We used a machine-learned model to estimate what the named method would give for every value below; these are not calculations or measurements. Some random noise has been added.

System: Zn at an interstitial site sitting between the RhBi (relaxed from COD 9008914) film and the Si (100) surface (remark: an idealized interface); functional: surrogate DFT-r2SCAN; segregation energy (final minus initial energy as the dopant leaves the semiconductor interior for the best interface site): about -1.6 eV.
In the surrogate DFT-r2SCAN description of Sc (0001) bonded to B-terminated ZrB₂ (0001) with an amount of N equivalent to 1/4 ML in between (remark: not checked against measurements), the interfacial work of separation is 6.1 J/m².
Surrogate DFT-r2SCAN predicts the bulk-to-interface segregation energy for interstitial Zr where ScPt₃ meets Si (100) (remark: an idealized interface) to be -2.28 eV.
Q: What is the surrogate DFT-r2SCAN relaxed work of separation (cost per unit area of detaching the film, with the impurity on the more favourable face) for Pd (111)/MoC (101̄0) with 0.83 ML of Al between film and substrate (remark: not checked against measurements)? A: about 4.1 J/m².
We consider a defect pair of iron at the silicon position and interstitial tantalum (Fe_{Si}–Ta_{i}) in zinc-blende SiGe (No. 216, ordered alloy phase), for which the surrogate DFT-HSE06 binding energy (neutral defects, > 0 is attractive) is 2.6 eV.
For reference, the surrogate DFT-r2SCAN relaxed work of separation for Ir (111)/RuO₂ (110) with 7.7 atoms of Ti per square nanometre between film and substrate (remark: not checked against measurements) is 2.77 J/m².
Modelling the dopant-decorated vacancy PBV in Si-I with surrogate DFT-HSE06, one finds that the overall cluster binding energy (all species neutral, positive when more stable than the fully separated parts) is 2.5 eV.
